Mg in Ir at 650 K by ML-r2SCAN meta-GGA → free energy change per solute atom on segregation from the bulk to grain boundaries -0.40 eV
Cu(N) alloy at 450 K by ML-r2SCAN meta-GGA → free energy change per solute atom on segregation from the bulk to grain boundaries -0.66 eV
Pd(Na) alloy at 800 K by ML-r2SCAN meta-GGA → free energy change per solute atom on segregation from the bulk to grain boundaries -0.21 eV
Au(Cd) alloy at 400 K by ML-r2SCAN meta-GGA → free energy change per solute atom on segregation from the bulk to grain boundaries -0.25 eV
W(Ta) alloy at 600 K by ML-r2SCAN meta-GGA → free energy change per solute atom on segregation from the bulk to grain boundaries -0.22 eV
Ag(Ba) alloy at 600 K by ML-r2SCAN meta-GGA → free energy change per solute atom on segregation from the bulk to grain boundaries -1.36 eV
Ni(Au) alloy at 900 K by ML-r2SCAN meta-GGA → free energy change per solute atom on segregation from the bulk to grain boundaries -0.59 eV
Ti(Cd) alloy at 550 K by ML-r2SCAN meta-GGA → free energy change per solute atom on segregation from the bulk to grain boundaries -0.26 eV
Ag(O) alloy at 600 K by ML-r2SCAN meta-GGA → free energy change per solute atom on segregation from the bulk to grain boundaries -0.36 eV
Ni(F) alloy at 800 K by ML-r2SCAN meta-GGA → free energy change per solute atom on segregation from the bulk to grain boundaries -1.42 eV
Al(C) alloy at 500 K by ML-r2SCAN meta-GGA → free energy change per solute atom on segregation from the bulk to grain boundaries -0.49 eV
Cu(Ga) alloy at 450 K by ML-r2SCAN meta-GGA → free energy change per solute atom on segregation from the bulk to grain boundaries -0.23 eV
Mg in Ti at 600 K by ML-r2SCAN meta-GGA → free energy change per solute atom on segregation from the bulk to grain boundaries -0.17 eV
Co(C) alloy at 600 K by ML-r2SCAN meta-GGA → free energy change per solute atom on segregation from the bulk to grain boundaries -0.67 eV
W(N) alloy at 500 K by ML-r2SCAN meta-GGA → free energy change per solute atom on segregation from the bulk to grain boundaries -2.88 eV
Au(Li) alloy at 700 K by ML-r2SCAN meta-GGA → free energy change per solute atom on segregation from the bulk to grain boundaries -0.08 eV
Ir(Nb) alloy at 400 K by ML-r2SCAN meta-GGA → free energy change per solute atom on segregation from the bulk to grain boundaries -0.37 eV
Cu(Ge) alloy at 450 K by ML-r2SCAN meta-GGA → free energy change per solute atom on segregation from the bulk to grain boundaries -0.40 eV
Ni(Zn) alloy at 900 K by ML-r2SCAN meta-GGA → free energy change per solute atom on segregation from the bulk to grain boundaries -0.17 eV
Ta(Rh) alloy at 900 K by ML-r2SCAN meta-GGA → free energy change per solute atom on segregation from the bulk to grain boundaries -0.59 eV
Pd in Ta at 850 K by ML-r2SCAN meta-GGA → free energy change per solute atom on segregation from the bulk to grain boundaries -0.51 eV
Cu(Bi) alloy at 450 K by ML-r2SCAN meta-GGA → free energy change per solute atom on segregation from the bulk to grain boundaries -1.05 eV
Al(H) alloy at 550 K by ML-r2SCAN meta-GGA → free energy change per solute atom on segregation from the bulk to grain boundaries -0.20 eV
Pb in Ir at 400 K by ML-r2SCAN meta-GGA → free energy change per solute atom on segregation from the bulk to grain boundaries -1.32 eV